These calculated values have been blurred a little, so none is exact

{"formula": "monoclinic HfO2", "case": "(Zr_Hf–V_Hf) defect complex", "xc": "approximate HSE06", "remark": "the host may rearrange around Zr_Hf–v_Hf(+1); a lower state of Zr_Hf–v_Hf(+1) may be missing; v_Hf(+1) can rearrange into a lower defect; the host may rearrange around v_Hf(+1); a lower state of v_Hf(+1) may be missing", "association energy for Fermi level at the host's own trapped hole's level (> 0 is attractive) [eV]": -0.17}
{"formula": "4H-SiC", "sg": "P63mc, #186", "case": "(O_C–F_i) defect complex", "xc": "approximate HSE06", "association energy for Fermi energy at mid-gap (> 0 is attractive) [eV]": 2.68}
{"formula": "corundum (Al2O3)", "case": "(Ti_Al–Zn_Al) defect complex", "xc": "approximate HSE06", "association energy for Ti_Al^+1 + Zn_Al^-1 → (Ti_Al–Zn_Al)^0 (> 0 is attractive) [eV]": 0.64}
{"formula": "rutile TiO2", "case": "(Ga_Ti–H_i) defect complex", "xc": "approximate HSE06", "remark": "sensitive to the host's soft mode", "association energy for Ga_Ti^-1 + H_i^0 → (Ga_Ti–H_i)^-1 (> 0 is attractive) [eV]": 0.09}
{"formula": "GaN", "case": "(Ca_Ga–P_N) defect complex", "xc": "approximate HSE06", "remark": "Ca_Ga–P_N can rearrange into a lower defect", "association energy for Ca_Ga^0 + P_N^+1 → (Ca_Ga–P_N)^+1 (> 0 is attractive) [eV]": 0.66}
{"formula": "zinc-blende GaSb", "sg": "F-43m", "case": "Be on Ga's site next to a vacancy of Sb", "xc": "approximate HSE06", "remark": "v_Sb can rearrange into a lower defect", "association energy for Fermi energy at mid-gap (> 0 is attractive) [eV]": 0.43}
{"formula": "c-In2O3", "case": "(Al_In–Mo_In) defect complex", "xc": "approximate HSE06", "association energy for neutral pair from neutral constituents (> 0 is attractive) [eV]": 0.02}
{"formula": "HfZrO4", "sg": "Pc", "case": "Ti on Hf's site next to interstitial H, an ordered alloy", "xc": "approximate HSE06", "association energy for Ti_Hf^-2 + H_i^-1 → (Ti_Hf–H_i)^-3 (> 0 is attractive) [eV]": 0.07}
{"formula": "zinc blende Si0.5Ge0.5", "sg": "F-43m, #216", "case": "(P_Ge–O_i) defect complex, an ordered alloy", "xc": "approximate HSE06", "association energy for Fermi energy at the valence band edge (> 0 is attractive) [eV]": 0.5}
{"formula": "cassiterite (SnO2)", "case": "(N_O–Sb_Sn) defect complex", "xc": "approximate HSE06", "association energy for N_O^-1 + Sb_Sn^+1 → (N_O–Sb_Sn)^0 (> 0 is attractive) [eV]": 1.17}
{"formula": "ZrSiO4", "sg": "I41/amd", "case": "vacancy of O next to a vacancy of Zr", "xc": "approximate HSE06", "remark": "the host may rearrange around v_O–v_Zr(+3); v_O–v_Zr(+3) may not be converged; the host may rearrange around v_Zr(+1); a lower state of v_Zr(+1) may be missing", "association energy for V_O^+2 + V_Zr^+1 → (V_O–V_Zr)^+3 (> 0 is attractive) [eV]": 1.54}
{"formula": "α-quartz SiO2", "sg": "P3221", "case": "P on Si's site next to interstitial F", "xc": "approximate HSE06", "remark": "F_i(+1) can rearrange into a lower defect; F_i can rearrange into a lower defect", "association energy for Fermi energy at the valence band edge (> 0 is attractive) [eV]": -1.22}
{"formula": "Si", "case": "(Zn_Si–Ni_i) defect complex", "xc": "approximate HSE06", "association energy for neutral pair from neutral constituents (> 0 is attractive) [eV]": 1.68}
{"formula": "rhombohedral LaAlO3", "sg": "R-3c", "case": "Sr on La's site next to Sr on La's site", "xc": "approximate HSE06", "association energy for Sr_La^-1 + Sr_La^-1 → (Sr_La–Sr_La)^-2 (> 0 is attractive) [eV]": -0.72}
{"formula": "BN", "sg": "F-43m, #216", "case": "(V_B–V_N) defect complex", "xc": "approximate HSE06", "remark": "v_N can rearrange into a lower defect", "association energy for V_B^0 + V_N^+2 → (V_B–V_N)^+2 (> 0 is attractive) [eV]": 3.01}
{"formula": "bixbyite Y2O3", "case": "(F_O–F_O) defect complex", "xc": "approximate HSE06", "association energy for F_O^+1 + F_O^+1 → (F_O–F_O)^+2 (> 0 is attractive) [eV]": -0.84}
{"formula": "tetragonal SrTiO3", "sg": "I4/mcm", "case": "vacancy of Sr next to interstitial H", "xc": "approximate HSE06", "remark": "sensitive to the host's soft mode; the perfect host can distort, which the reference lacks; the host may rearrange around v_Sr–H_i(+1); the host may rearrange around v_Sr(0)", "association energy for V_Sr^0 + H_i^+1 → (V_Sr–H_i)^+1 (> 0 is attractive) [eV]": 0.86}
{"formula": "ZnGaInO4", "sg": "P2/m, #10", "case": "(N_O–F_i) defect complex, an ordered alloy", "xc": "approximate HSE06", "remark": "N_O–F_i(+1) can rearrange into a lower defect; the host may rearrange around N_O–F_i(+1); N_O–F_i can rearrange into a lower defect; F_i can rearrange into a lower defect", "association energy for Fermi energy at mid-gap (> 0 is attractive) [eV]": 0.96}
{"formula": "wurtzite AlN", "sg": "P63mc", "case": "B on Al's site next to interstitial H", "xc": "approximate HSE06", "association energy for B_Al^0 + H_i^-1 → (B_Al–H_i)^-1 (> 0 is attractive) [eV]": -0.19}
{"formula": "monoclinic ZrO2", "sg": "P21/c, #14", "case": "(La_Zr–F_i) defect complex", "xc": "approximate HSE06", "remark": "La_Zr–F_i(+1) can rearrange into a lower defect; the host may rearrange around La_Zr–F_i(+1); a lower state of La_Zr–F_i(+1) may be missing; F_i(+1) can rearrange into a lower defect; F_i can rearrange into a lower defect", "association energy for La_Zr^0 + F_i^+1 → (La_Zr–F_i)^+1 (> 0 is attractive) [eV]": 2.72}
{"formula": "GaAs", "case": "(Ga_As–O_As) defect complex", "xc": "approximate HSE06", "association energy for neutral pair from neutral constituents (> 0 is attractive) [eV]": 1.18}
{"formula": "AlAs", "case": "(Te_As–H_i) defect complex", "xc": "approximate HSE06", "association energy for Fermi energy at mid-gap (> 0 is attractive) [eV]": 1.2}
{"formula": "A-type La2O3", "case": "(N_O–H_i) defect complex", "xc": "approximate HSE06", "association energy for N_O^-1 + H_i^-1 → (N_O–H_i)^-2 (> 0 is attractive) [eV]": 0.23}
{"formula": "2H-WSe2", "sg": "P63/mmc, #194", "case": "(P_Se–Ta_W) defect complex", "xc": "approximate HSE06", "association energy for neutral pair from neutral constituents (> 0 is attractive) [eV]": 0.23}